Values estimated by a neural network

trigonal Mg3YAsP2 [P-3m1]
functional: ML-HSE
ε_inf: 8.3

monoclinic La2O5C [C2/c]
functional: ML-r²SCAN
ε_inf: 3.72

rhombohedral Bi6ZnMg2S12 [R-3]
functional: ML-HSE
ε_inf: 9.6

monoclinic ZrTeS2 [P2_1/m]
functional: ML-HSE
ε_inf: 9.7

rhombohedral ordered Sn0.5Si0.5NbP3O12 [R3]
functional: ML-HSE
ε_inf: 2.86

tetragonal Bi2PaMg6AsH2N2 [I4]
functional: ML-r²SCAN
electronic dielectric permittivity ε_el (r2SCAN meta-GGA): 11.9

rhombohedral SnAlPtRhHf2Li2 [R3m]
functional: ML-r²SCAN
electronic dielectric permittivity ε_el (r2SCAN meta-GGA): 15.9

cubic InIrZrMg [F-43m]
functional: ML-HSE
ε_inf: 18.2

tetragonal FeTlTe2 [I-42d]
functional: ML-HSE
ε_inf: 11.0

monoclinic FeLaSrGeO6 [Pc]
functional: ML-HSE
ε_inf: 4.64

monoclinic InLiKI3 [Cc]
functional: ML-r²SCAN
electronic dielectric permittivity ε_el (r2SCAN meta-GGA): 3.92

CoRuO4 [P2/c]
functional: ML-HSE
ε_inf: 9.9

rhombohedral BaFrSbS4 [R3]
functional: ML-r²SCAN
ε_inf: 4.21

orthorhombic MoLiSbO6 [Pna2_1]
functional: ML-r²SCAN
ε_inf: 4.68

orthorhombic Zr3MnFr2O2F12 [Imm2]
functional: ML-PBEsol+U
ε_inf: 2.75

tetragonal ZrSr3O5 [I4_1/amd]
functional: ML-HSE06, on the structure from r²SCAN
ε_∞ (HSE06): 3.46

rhombohedral CrYS3 [R3c]
functional: ML-r²SCAN
electronic dielectric permittivity ε_el (r2SCAN meta-GGA): 9.2

rhombohedral Pb2HfYN5 [R-3]
functional: ML-r²SCANh
ε_inf: 8.5

cubic ordered Si0.5Sn0.25Ge0.25 [Fm-3m]
functional: ML-HSE06+D3
ε_inf: 13.7

rhombohedral BTeF [R3m]
functional: ML-r²SCAN and r²SCAN+rVV10
ε_inf: 5.72

monoclinic Al2BaNi2N4 [C2/c]
functional: ML-r²SCAN
electronic dielectric permittivity ε_el (r2SCAN meta-GGA): 7.73

orthorhombic Sr7Mn6O20 [Amm2]
functional: ML-r²SCAN
ε_inf: 5.55

tetragonal Y2CaO4 [P-42m]
functional: ML-r²SCAN
electronic dielectric permittivity ε_el (r2SCAN meta-GGA): 3.73

monoclinic YSbSe3 [P2_1/m]
functional: ML-r²SCAN and r²SCAN+rVV10
ε_inf: 8.9